Approximate values: calculated results with some random noise added.

In this work, the E$_{b}$ (E$_{F}$ at midgap, isolated defects minus complex) for a complex of Al replacing Si and Mg replacing Si in 4H-silicon carbide at the approximate hybrid DFT (HSE06) level is about -0.73 eV.
Within approximate hybrid DFT (HSE06), the E$_{b}$ (E$_{F}$ at the CBM, isolated defects minus complex) for F on O's site next to N on O's site in beta-Ga2O3 (C2/m) comes to about 0.9 eV.
Density functional theory with approximate hybrid DFT (HSE06) puts the E$_{b}$ (Sc$_{\mathrm{Hf}}^{-1}$ + Va$_{\mathrm{O}}^{-2}$ → (Sc$_{\mathrm{Hf}}$-Va$_{\mathrm{O}}$)$^{-3}$, isolated defects minus complex) for a complex of Sc replacing Hf and a vacant O site in polar orthorhombic hafnium oxide (Pca2$_{1}$) at -0.32 eV.
In the approximate DFT (r2SCAN) description of interstitial H next to interstitial O in 4H-SiC (P63mc), the E$_{b}$ (H$_{\mathrm{i}}^{-1}$ + O$_{\mathrm{i}}^{0}$ → (H$_{\mathrm{i}}$-O$_{\mathrm{i}}$)$^{-1}$, isolated defects minus complex) is about 0.98 eV.
For a system consisting of a complex of Ca replacing Ga and Li replacing Ga in gallium nitride (GaN), the approximate hybrid DFT (HSE06) E$_{b}$ (E$_{F}$ at the CBM, isolated defects minus complex) is about -0.8 eV.
The value we adopt for the approximate hybrid DFT (HSE06) E$_{b}$ (E$_{F}$ at midgap, isolated defects minus complex) of Mn on Ga's site next to Sn on Ga's site in wurtzite GaN (P63mc) is about 0.72 eV.
Approximate PBE0 predicts the E$_{b}$ (Mg$_{\mathrm{Hf}}^{0}$ + Ti$_{\mathrm{Hf}}^{0}$ → (Mg$_{\mathrm{Hf}}$-Ti$_{\mathrm{Hf}}$)$^{0}$, isolated defects minus complex) for Mg on Hf's site next to Ti on Hf's site in HfZrO4 (Pc, an ordered alloy) (remark: the host may rearrange around Mg_Hf(0)) to be 0.4 eV.
Method: approximate DFT (r2SCAN); property: E$_{b}$ (C$_{\mathrm{N}}^{-1}$ + Zn$_{\mathrm{Ga}}^{-1}$ → (C$_{\mathrm{N}}$-Zn$_{\mathrm{Ga}}$)$^{-2}$, isolated defects minus complex); structure: a complex of C replacing N and Zn replacing Ga in gallium nitride (GaN); value: about -0.82 eV.
For C on N's site next to Ti on Si's site in β-Si3N4 (P63/m), the E$_{b}$ (C$_{\mathrm{N}}^{-1}$ + Ti$_{\mathrm{Si}}^{0}$ → (C$_{\mathrm{N}}$-Ti$_{\mathrm{Si}}$)$^{-1}$, isolated defects minus complex) expected from approximate hybrid DFT (HSE06) is 0.16 eV.
Within approximate hybrid DFT (HSE06), the E$_{b}$ (C$_{\mathrm{O}}^{-2}$ + Va$_{\mathrm{O}}^{0}$ → (C$_{\mathrm{O}}$-Va$_{\mathrm{O}}$)$^{-2}$, isolated defects minus complex) for a complex of C replacing O and a vacant O site in sapphire (alumina) (remark: the host may rearrange around C_O–v_O(-2)) comes to about 0.8 eV.
